Surrogate-model predictions

Formula, Symmetry, Case, Method, Result
beta-Ga2O3, C2/m, complex of the C interstitial and one C atom in an interstitial position at nearest-neighbour separation, surrogate HSE06, binding energy (positive if they attract) (C_i(0) + C_i(+1) → C_i–C_i(+1)) 1.51 eV
"crystalline InGaZnO4, with Ga and Zn ordered in rows", -, single Y atom replacing Zn in the first coordination shell of Li on the Zn sublattice, ML-HSE06, binding energy when E_F lies at the valence band's top 0 eV